* TaZr on top of amorphous HfO2, interfacial oxygen 2 nm⁻²: ML-r2SCAN meta-GGA (remark: a learned potential made the glass; this method failed a lab check) effective metal work function 3.6 eV
* Pd3Ni on amorphous ZrO2: ML-r2SCAN meta-GGA (remark: a learned potential made the glass; this method failed a lab check) effective metal work function 4.8 eV
* largely disordered AlHf on top of amorphous Al2O3: ML-r2SCAN meta-GGA (remark: a learned potential made the glass; this method failed a lab check) effective metal work function 3.6 eV
* BaMo on top of amorphous ZrO2: ML-r2SCAN meta-GGA (remark: a learned potential made the glass; this method failed a lab check) effective metal work function 3.6 eV